Machine-learning estimates, not calculations

We ran ML-HSE06 hybrid DFT on W incorporated on the Sc sublattice complexed with W incorporated on the Sc sublattice in C-type scandium(III) oxide and found that its binding energy (positive if they attract) (W_Sc(-2) + W_Sc(-1) → W_Sc–W_Sc(-3)) is 1.06 eV.
When Ca incorporated on the Ga sublattice complexed with an In vacancy in CuAu-I ordered InGaAs2 in P-4m2, no. 115 (ordered alloy structure) is calculated with surrogate HSE06 hybrid DFT, the binding energy (positive if they attract) (between neutral defects) is 1.05 eV.
When Ni incorporated on the Hf sublattice complexed with Ta incorporated on the Hf sublattice in hafnium dioxide in Pca21, no. 29 is calculated with ML-estimated HSE06 hybrid DFT, the binding energy (positive if they attract) (Ni_Hf(-3) + Ta_Hf(0) → Ni_Hf–Ta_Hf(-3)) is 0.38 eV.
We ran estimated HSE06 hybrid DFT on Sn incorporated on the Al sublattice complexed with an Al vacancy in corundum (aluminium oxide) and found that its binding energy (positive if they attract) (Fermi level at mid-gap) is 1.73 eV.
When Cl on N's site next to Mg on Ga's site in wurtzite GaN in P63mc is calculated with ML-predicted HSE06 hybrid DFT, the binding energy (positive if they attract) (Fermi level at the valence band's top) is 1.24 eV.
We ran surrogate HSE06 hybrid DFT on Al incorporated on the Ga sublattice complexed with C in an interstitial position in monoclinic gallia and found that its binding energy (positive if they attract) (Al_Ga(0) + C_i(+1) → Al_Ga–C_i(+1)) is -0.02 eV.
When a substitutional N impurity complexed with a substitutional Te impurity in carbon in Fd-3m, no. 227 is calculated with ML-HSE06 hybrid DFT, the binding energy (positive if they attract) (N_C(+1) + Te_C(+1) → N_C–Te_C(+2)) is 0.83 eV.
We ran ML-estimated HSE06 hybrid DFT on As incorporated on the Si sublattice complexed with Co in an interstitial position in 4H-carborundum and found that its binding energy (positive if they attract) (As_Si(+1) + Co_i(0) → As_Si–Co_i(+1)) is 0.11 eV.
When Sc incorporated on the Cu sublattice complexed with Ti incorporated on the Cu sublattice in dicopper oxide in Pn-3m, no. 224 is calculated with ML-estimated HSE06 hybrid DFT, the binding energy (positive if they attract) (Fermi level at the valence band's top) is -1.39 eV.
When F incorporated on the O sublattice complexed with Fe in an interstitial position in tetragonal tin(II) oxide is calculated with estimated HSE06 hybrid DFT, the binding energy (positive if they attract) (between neutral defects) is 0.12 eV.
When Sr incorporated on the Hf sublattice complexed with Ti incorporated on the Hf sublattice in hafnium zirconate in Pc, no. 7 (ordered alloy structure) is calculated with surrogate HSE06 hybrid DFT, the binding energy (positive if they attract) (Sr_Hf(+1) + Ti_Hf(0) → Sr_Hf–Ti_Hf(+1)) is 0.64 eV.
We ran surrogate HSE06 hybrid DFT on Cd incorporated on the Ga sublattice complexed with Ni in an interstitial position in gallium monoarsenide and found that its binding energy (positive if they attract) (between neutral defects) is 0.73 eV.
When a substitutional B impurity complexed with Cl in an interstitial position in elemental silicon is calculated with estimated HSE06 hybrid DFT, the binding energy (positive if they attract) (B_Si(-1) + Cl_i(+1) → B_Si–Cl_i(0)) is 0.77 eV.
When Al incorporated on the Ge sublattice complexed with Mg incorporated on the Ge sublattice in quartz-type germanium oxide is calculated with ML-estimated HSE06 hybrid DFT, the binding energy (positive if they attract) (Al_Ge(-1) + Mg_Ge(-2) → Al_Ge–Mg_Ge(-3)) is -1.64 eV.
We ran estimated HSE06 hybrid DFT on F incorporated on the O sublattice complexed with P incorporated on the O sublattice in cubic yttrium(III) oxide in Ia-3, no. 206 and found that its binding energy (positive if they attract) (F_O(+1) + P_O(-1) → F_O–P_O(0)) is 0.6 eV.
We ran ML-predicted HSE06 hybrid DFT on Ga incorporated on the Ge sublattice complexed with Pd incorporated on the Ge sublattice in zincblende SiGe (ordered alloy structure) and found that its binding energy (positive if they attract) (Ga_Ge(-1) + Pd_Ge(+1) → Ga_Ge–Pd_Ge(0)) is 0.37 eV.